Estimates, from a fitted model

# ML-estimated volume per atom [Å³]; ML-estimated θ_D [kelvin]
Ti$_2$O$_{2.7}$S$_{0.3}$, 11.12, 628
Eu$_4$Fe$_6$O$_{18}$Se$_3$, 12.97, 361
Y4PbC2S3O8, 15.34, 332
Ag6BrNF4, 16.57, 158
BaMn$_{0.9}$Ni$_{0.1}$FeF$_7$, 13.78, 319
C4ClFN2S2, 16.23, 203
Cs$_3$MoO$_7$P, 19.51, 201
C$_3$ClNSe$_2$, 18.71, 173
HfMgO$_6$Tb$_2$, 12.28, 456
BaAl2S4, 25.1, 291
B$_3$MoNd, 12.02, 566
Ba$_6$Bi$_4$O$_{15}$Se, 18.51, 248
Ba$_8$H$_3$O$_4$Ti, 27.7, 178
F$_6$K$_2$ORbSb, 17.45, 238
As$_{0.56}$P$_{0.44}$, 21.2, 250
Cl$_{12}$F$_9$InN$_3$Sc, 21.8, 167
AlF$_{15}$H$_8$N$_2$Sb$_2$, 11.41, 258
Cs$_2$H$_6$LiN$_3$, 13.81, 235
CoHfSe, 15.98, 321
AgBa$_3$BiS$_5$, 28.0, 218
SrH$_5$C$_3$NCl$_4$, 15.49, 225
La21V8Sn7C12, 23.3, 263
AlCsO6S2, 15.70, 323
CaGa$_2$H$_{12}$C$_2$O$_{14}$, 9.00, 419
CuH$_2$C$_6$O$_4$Br$_4$As$_2$, 18.72, 165
AlBaNdO$_4$, 14.27, 426
Pb$_2$S$_5$Sb$_2$, 25.1, 188
Mo$_2$Ni, 13.94, 440
Al$_4$H$_3$N$_5$Sr$_8$, 19.69, 348
CeSi$_{0.97}$Ge$_{0.03}$O$_4$ (I4$_1$/amd), 12.54, 487
AlBe$_3$N$_3$, 7.70, 1177
F$_6$O$_2$PSb, 14.26, 247